{"compound": "La6MgO20V4", "space_group": "P-1, #2", "method": "ML-HSE06 hybrid DFT", "high-frequency dielectric constant": 3.8}
{"compound": "TlSbTe3", "space_group": "Pnma", "system": "Te on Sb's site, in the growth that favours it most", "method": "ML-r2SCAN+rVV10 with HSE06 band edges", "remark": "further charges may be stable", "formation energy with the Fermi level at midgap [eV]": 0.5}
{"compound": "GaFeLa3S7", "space_group": "Amm2, #38", "method": "ML-HSE06 hybrid DFT", "high-frequency dielectric constant": 6.1}
{"compound": "Ni5SnP", "space_group": "P4/mmm", "method": "ML-r2SCAN meta-GGA", "incompressibility [GPa]": 193}
{"compound": "amorphous Ga2O3-In2O3-HfO2 (22.5 mol% In2O3 and 19.8 mol% HfO2, balance Ga2O3)", "method": "ML-r2SCAN+rVV10", "remark": "a learned potential made the glass", "modulus of elasticity [GPa]": 119}
{"compound": "film of cubic ZrO2(110) on tetragonal Ca4As2O(001)", "method": "ML-r2SCAN+rVV10 with HSE06 band edges", "valence-band edge of ZrO2 above that of Ca4As2O [eV]": -3.5}
{"compound": "(001)-oriented In8SiC7N16F8 surface", "space_group": "P2_1/c, #14", "method": "ML-r2SCAN meta-GGA", "ionization potential [eV]": 6.5}
{"compound": "YNdCa2Li2F12", "space_group": "P3, #143", "method": "ML-r2SCAN meta-GGA", "optical dielectric constant calculated with r2SCAN": 2.3}
{"compound": "TeO3", "space_group": "R-3, #148", "method": "ML-r2SCAN+rVV10", "incompressibility [GPa]": 81}
{"compound": "Sc8Y8Te21Se3", "space_group": "Fdd2, #43", "method": "ML-HSE06 hybrid DFT", "predicted energy gap [eV]": 1.1}
{"compound": "SrCl2F8", "space_group": "I422, #97", "method": "ML-HSE06 hybrid DFT", "predicted energy gap [eV]": 5.4}
{"compound": "Eu/BAs(001)", "method": "ML-r2SCAN meta-GGA", "interface energy [J m⁻²]": -2.4}
{"compound": "Rh2Mg2O5", "space_group": "Cmcm, #63", "method": "ML-GW (G₀W₀@HSE06)", "predicted energy gap [eV]": 3.3}
{"compound": "amorphous Ga37Ge10Te28S25", "method": "ML-r2SCAN meta-GGA", "remark": "a learned potential made the glass", "static dielectric constant ε_0": 15}
{"compound": "WSi2(110)/ML Sb2Te3", "method": "ML-r2SCAN+rVV10", "unrelaxed separation energy per unit area [J m⁻²]": 1.4}
{"compound": "Ce3Nd3Zr4Si6", "space_group": "P31c", "method": "ML-r2SCAN meta-GGA", "remark": "4f levels left out", "predicted energy gap [eV]": 0.0}
{"compound": "ZnAc2BaTe5", "space_group": "P-1, #2", "system": "at 300 K", "method": "ML-r2SCAN meta-GGA", "isotopically pure lattice thermal conductivity [W/(m·K)]": 0.6}
{"compound": "amorphous Ge5Sb95", "method": "ML-r2SCAN+rVV10", "remark": "a learned potential made the glass", "energy of formation from the elements [eV atom⁻¹]": 0.1}
{"compound": "(103)-oriented UK2O4 surface", "space_group": "I4/mmm, #139", "method": "ML-r2SCAN meta-GGA", "surface energy σ [J m⁻²]": 0.6}
{"compound": "Mg19Sb13", "space_group": "P2_1, #4", "method": "ML-r2SCAN+rVV10", "incompressibility [GPa]": 41}
{"compound": "(10-11)-oriented LiSbO3 surface", "space_group": "R-3, #148", "method": "ML-r2SCAN+rVV10", "ionization potential [eV]": 7.5}
{"compound": "Rh3U2Si5", "space_group": "Ibam, #72", "method": "ML-r2SCAN meta-GGA", "predicted energy gap [eV]": 0.0}
{"compound": "La10Hf24Mg2Ni9Ag3", "space_group": "Cmm2", "method": "ML-r2SCAN meta-GGA", "E_f [eV atom⁻¹]": -0.1}
{"compound": "BaGeMoO6", "space_group": "Pmma", "system": "at 300 K", "method": "ML-r2SCAN meta-GGA", "isotopically pure lattice thermal conductivity [W/(m·K)]": 3.0}
{"compound": "Ir2TiCaGe", "space_group": "I-4m2, #119", "method": "ML-r2SCAN meta-GGA", "predicted energy gap [eV]": 0.0}
{"compound": "Zn12Pt3Mn", "space_group": "P4/mmm, #123", "method": "ML-DFT (PBEsol)", "E_f [eV atom⁻¹]": -0.3}
{"compound": "Dion–Jacobson layered perovskite Nb2LaCsO7", "method": "ML-PBE0", "remark": "without LO-TO splitting", "highest phonon wavenumber at q = 0 (without LO–TO splitting) [1/cm]": 945}
{"compound": "(100)-oriented Ca5P3O12F surface", "space_group": "P-1, #2", "system": "from the bulk band edges", "method": "ML-r2SCAN meta-GGA", "ionization potential [eV]": 6.5}
{"compound": "MgSrB2O5", "space_group": "P2_1/c, #14", "system": "N-on-O substitution", "method": "ML-HSE06 hybrid DFT", "remark": "further charges may be stable", "acceptor ionization energy (0/-1) [eV]": 2.4}
{"compound": "Hg0.25Mg0.75Se/Cd0.3125Mg0.6875Te on CdTe(110)", "method": "ML-HSE06 with spin–orbit coupling", "remark": "this method failed a lab check", "valence-band edge of Hg0.25Mg0.75Se above that of Cd0.3125Mg0.6875Te [eV]": -0.4}
{"compound": "(001)-oriented AlW2B2 surface", "space_group": "Pmmn, #59", "method": "ML-r2SCAN meta-GGA", "surface energy σ [J m⁻²]": 2.4}
{"compound": "Ni2Ga3/InGaP2(110)", "method": "ML-r2SCAN meta-GGA", "interface energy [J m⁻²]": 1.0}